Surrogate-model predictions for materials that may not exist (not first-principles results):

glassy Zr28.6Al9.5O42.7N19.2
functional: ML-r2SCAN+rVV10
remark: a learned potential made the glass
elastic modulus (E): 150 GPa

Mg2Si5NiAs3H5 (space group I4/mmm)
functional: ML-r2SCAN meta-GGA
modulus of elasticity in shear: 22.9 GPa